ML estimates for known or invented materials.

crystal & functional & remark & work of separation [J/m²] \\
\hline
Pt(111) on top of NbN(001) & ML-r2SCAN+rVV10 & this method failed a lab check & 3.39 \\
CuZn(110) on top of MgO(110) & ML-r2SCAN+rVV10 & this method failed a lab check & 1.73 \\
Co(0001) on top of B-ended TiB$_2$(0001) & ML-r2SCAN+rVV10 & this method failed a lab check & 5.01 \\
Pb(111) on SrHfO3(001) (orthorhombic perovskite structure) & ML-r2SCAN+rVV10 & this method failed a lab check & 0.59 \\
Rh(111) on top of V$_2$C(111) & ML-r2SCAN+rVV10 & this method failed a lab check & 4.56 \\
Li(110) on ZrSi(210) (FeB structure) & ML-r2SCAN+rVV10 & this method failed a lab check & 1.74 \\
Os(0001) on top of Nb-ended NbB$_2$(0001) & ML-r2SCAN+rVV10 & this method failed a lab check & 6.25 \\
Li(110) on top of BeO(10$\bar{1}$0) & ML-r2SCAN+rVV10 & this method failed a lab check & 0.65 \\
Li(110) on top of baddeleyite-type ZrO$_2$($\bar{1}$11) & ML-r2SCAN+rVV10 & this method failed a lab check & 1.30 \\
Sr(001) on top of LiF(110) & ML-r2SCAN+rVV10 & this method failed a lab check & 0.40 \\
Pt$_3$Sn(111) on top of Nb$_2$C(01$\bar{1}$2) & ML-r2SCAN+rVV10 & this method failed a lab check & 3.88 \\
Ag(111) on top of SrSnO$_3$(001) & ML-r2SCAN+rVV10 & this method failed a lab check & 1.03 \\
Ni(001) on V-ended VB2(0001) (aluminium diboride structure) & ML-r2SCAN+rVV10 & this method failed a lab check & 5.66 \\
TiN(001) on BaSO4(100) (baryte structure) & ML-r2SCAN+rVV10 & this method failed a lab check & 0.57 \\
Ce(111) on top of Pd$_2$Si(11$\bar{2}$1) & ML-r2SCAN+rVV10 & this method failed a lab check & 3.19 \\
Pt(001) on top of Pd$_2$Si(10$\bar{1}$1) & ML-r2SCAN+rVV10 & this method failed a lab check & 3.59 \\
Sb(0001) on top of SrVO$_3$(110) & ML-r2SCAN+rVV10 & this method failed a lab check & 0.39 \\
Pt$_3$Sn(111) on top of NaCl(001) & ML-r2SCAN+rVV10 & this method failed a lab check & 0.42 \\
Ir(001) on top of Nb$_2$O$_5$(111) & ML-r2SCAN+rVV10 & this method failed a lab check & 1.40 \\
Ni(111) on top of W$_2$C(111) & ML-r2SCAN+rVV10 & this method failed a lab check & 3.96 \\
Pd(111) on Ta-ended TaN(0001) (ε-TaN structure) & ML-r2SCAN+rVV10 & this method failed a lab check & 5.85 \\
Cd(0001) on top of Mo$_2$B(101) & ML-r2SCAN+rVV10 & this method failed a lab check & 2.52 \\
Ta(110) on top of TiC(110) & ML-r2SCAN+rVV10 & this method failed a lab check & 5.56 \\
Ir(001) on top of B-ended Mo$_2$B(001) & ML-r2SCAN+rVV10 & this method failed a lab check & 5.57 \\